Neural-network predictions for materials that may not exist (not simulated directly)

1. Pd on AlN(000-1): ML-r2SCAN meta-GGA interfacial energy 1.5 J/m²